Surrogate-model predictions

At the ML-predicted r2SCAN+rVV10 level, Fd-3m Ge(110) on Pnma LaLuO3(100) shows an ideal work of separation of 1.43 J/m².
At the ML-predicted r2SCAN+rVV10 level, P6/mmm ZrB2(0001) on I4/mmm Gd2BiO2(001) shows an ideal work of separation of 3.18 J/m².
At the ML-predicted r2SCAN+rVV10 level, Re(0001) on MoN(0001) (δ-MoN structure) (remark: this method has passed no lab check, and failed one on pairs that react) shows an ideal work of separation of 4.11 J/m².
At the ML-predicted r2SCAN+rVV10 level, cubic TiIr<sub>3</sub>(110) on a trigonal BaMg<sub>2</sub>P<sub>2</sub>(0001) substrate (remark: this method failed a lab check: work of separation) shows an ideal work of separation of 3.15 J/m².
At the ML-predicted r2SCAN+rVV10 level, trigonal GaPO<sub>4</sub>(10-10) on a palmierite-type Ba<sub>3</sub>V<sub>2</sub>O<sub>8</sub>(0001) substrate shows an ideal work of separation of 0.45 J/m².
At the ML-predicted r2SCAN+rVV10 level, tetragonal Ni<sub>2</sub>B(101) on an orthorhombic AlInN<sub>2</sub>(100) [wurtzite (11-20)] substrate (remark: this method failed a lab check: work of separation) shows an ideal work of separation of 2.21 J/m².
At the ML-predicted r2SCAN+rVV10 level, tetragonal TiAl<sub>3</sub>(001) on an orthorhombic Bi<sub>2</sub>SiO<sub>5</sub>(100) substrate (remark: this method failed a lab check: work of separation) shows an ideal work of separation of 3.49 J/m².
According to ML-predicted r2SCAN+rVV10, orthorhombic Ir<sub>2</sub>Si(001) on a tetragonal Zr<sub>3</sub>Si(110) substrate has an ideal work of separation of 5.25 J/m².
According to ML-predicted r2SCAN+rVV10, tetragonal ThOTe(001) on a monoclinic V<sub>2</sub>Se<sub>9</sub>(110) substrate has an ideal work of separation of 0.2 J/m².
At the ML-predicted r2SCAN+rVV10 level, cubic FeCo(110) on an α-SrBr<sub>2</sub>(001) substrate (remark: this method failed a lab check: work of separation) shows an ideal work of separation of 0.7 J/m².
At the ML-predicted r2SCAN+rVV10 level, tetragonal V<sub>3</sub>B<sub>2</sub>(100) on an orthorhombic BaAg<sub>2</sub>(011) substrate shows an ideal work of separation of 2.11 J/m².
At the ML-predicted r2SCAN+rVV10 level, tetragonal MoSi<sub>2</sub>(101) on a hexagonal Nb<sub>2</sub>GaC(0001) substrate shows an ideal work of separation of 4.7 J/m².
According to ML-predicted r2SCAN+rVV10, tetragonal ZrH<sub>2</sub>(101) on an orthorhombic CaTiO<sub>3</sub>(010) substrate (remark: this method failed a lab check: work of separation) has an ideal work of separation of 1.54 J/m².
According to ML-predicted r2SCAN+rVV10, orthorhombic La<sub>2</sub>TiO<sub>5</sub>(100) on an orthorhombic LaRhO<sub>3</sub>(100) substrate has an ideal work of separation of 2.06 J/m².
According to ML-predicted r2SCAN+rVV10, cubic YPt<sub>3</sub>(100) on a cubic ZnSe(100) substrate (remark: this method failed a lab check: work of separation) has an ideal work of separation of 2.21 J/m².
At the ML-predicted r2SCAN+rVV10 level, rhombohedral AgScO<sub>2</sub>(01-12) on a trigonal MgBr<sub>2</sub>(0001) substrate shows an ideal work of separation of 0.33 J/m².
At the ML-predicted r2SCAN+rVV10 level, cubic Ca(100) on a cubic AuZn(100) substrate shows an ideal work of separation of 2.61 J/m².
According to ML-predicted r2SCAN+rVV10, hexagonal Co(0001) on a 3C-Ag(100) substrate has an ideal work of separation of 2.71 J/m².
At the ML-predicted r2SCAN+rVV10 level, MgCu2-type ScNi<sub>2</sub>(111) on a hexagonal SrAg<sub>5</sub>(0001) substrate shows an ideal work of separation of 2.65 J/m².
According to ML-predicted r2SCAN+rVV10, L12 TmIn<sub>3</sub>(100) on a trigonal Ag<sub>2</sub>F(10-10) substrate has an ideal work of separation of 2.65 J/m².
At the ML-predicted r2SCAN+rVV10 level, hexagonal Pt<sub>2</sub>Si<sub>3</sub>(0001) on an orthorhombic Rb<sub>2</sub>P<sub>3</sub>(111) substrate (remark: this method failed a lab check: work of separation) shows an ideal work of separation of 0.98 J/m².
According to ML-predicted r2SCAN+rVV10, orthorhombic NiSi(011) on a face-centered cubic Au(110) substrate has an ideal work of separation of 2.58 J/m².
At the ML-predicted r2SCAN+rVV10 level, cubic HgF<sub>2</sub>(111) on a tetragonal CaMoO<sub>4</sub>(101) substrate shows an ideal work of separation of 0.88 J/m².
At the ML-predicted r2SCAN+rVV10 level, orthorhombic PbBr<sub>2</sub>(100) on a trirutile-type MgTa<sub>2</sub>O<sub>6</sub>(100) substrate shows an ideal work of separation of 0.51 J/m².